# A fitted model's guesses (not first-principles results)

Crystal, Space group, Theory, Linear spin-splitting coefficient of the conduction band [eV Å]
Ag3K2FrSb2, R-3m, ML-r²SCAN with spin–orbit coupling, 0.0000